According to ML-DFT (r2SCAN), TiCrSb (Cmcm) has a shear modulus of 46.2 GPa.
At the ML-r²SCAN+U level, RbK2GdCr2O8 (C2) shows a shear modulus of 28.1 GPa.
According to ML-r²SCAN+U, TmNbO<sub>4</sub> (Pnc2) has a shear modulus of 68 GPa.
According to ML-DFT (r2SCAN), V<sub>3</sub>Mg<sub>2</sub>Sn<sub>4</sub> (C2/m) has a shear modulus of 45.6 GPa.
At the ML-DFT (r2SCAN) level, GdCo<sub>4</sub>Fe<sub>4</sub> (P4<sub>2</sub>/nmc) shows a shear modulus of 55 GPa.
At the ML-r²SCAN+rVV10 level, H<sub>26</sub>C<sub>15</sub> (P6<sub>3</sub>/mcm) shows a shear modulus of 8.0 GPa.
According to ML-DFT (r2SCAN), RhPtAs (P-62m) has a shear modulus of 39.2 GPa.
According to ML-DFT (r2SCAN), AgBSeS (Cc) has a shear modulus of 27.1 GPa.
At the ML-DFT (r2SCAN) level, BaNb<sub>10</sub>GeO<sub>19</sub> (P6<sub>3</sub>) shows a shear modulus of 84 GPa.
According to ML-r²SCAN+U, Li<sub>2</sub>CeMnO<sub>4</sub> (I-4m2) has a shear modulus of 56 GPa.
According to ML-DFT (r2SCAN), Hf4Ir7Ge6 (Im-3m) has a shear modulus of 106 GPa.
At the ML-r²SCAN+U level, Mn<sub>2</sub>Ti<sub>3</sub>Sn(PO<sub>4</sub>)<sub>6</sub> (R3) shows a shear modulus of 56 GPa.
At the ML-DFT (PBEsol) level, CaIr<sub>2</sub>Sb (I4/mmm) shows a shear modulus of 63 GPa.
According to ML-DFT (r2SCAN), Th<sub>5</sub>Pd<sub>2</sub>Au (I4/mcm) has a shear modulus of 17.5 GPa.
According to ML-DFT (r2SCAN), Zr<sub>10</sub>Ti<sub>9</sub>Al<sub>6</sub>Cu<sub>2</sub>Rh<sub>3</sub> (P-43m) has a shear modulus of 55 GPa.
According to ML-DFT (r2SCAN), Hf<sub>3</sub>Mn<sub>2</sub>As (P4/mmm) has a shear modulus of 72 GPa.
According to ML-r²SCAN+rVV10, Y<sub>2</sub>GdTc<sub>2</sub> (C2/c) has a shear modulus of 28.6 GPa.
According to ML-DFT (r2SCAN), Mg3Ca2O5 (P4/nbm) has a shear modulus of 91 GPa.
At the ML-DFT (r2SCAN) level, B<sub>3</sub>TaC<sub>3</sub> (Pm-3m) shows a shear modulus of 203 GPa.
According to ML-DFT (r2SCAN), Zr<sub>10</sub>Sb<sub>6</sub>P (P-31m) has a shear modulus of 61 GPa.
At the ML-DFT (r2SCAN) level, Th2V9FeN10 (I4/mmm) shows a shear modulus of 132 GPa.
At the ML-DFT (r2SCAN) level, Al<sub>2</sub>NiPt<sub>8</sub>Au<sub>4</sub>S<sub>9</sub> (Amm2) shows a shear modulus of 33.1 GPa.
According to ML-DFT (r2SCAN), BaAg<sub>2</sub>Zn<sub>2</sub> (I4/mmm) has a shear modulus of 12.3 GPa.
According to ML-DFT (r2SCAN), Zn<sub>4</sub>Co<sub>25</sub> (I-43m) has a shear modulus of 63 GPa.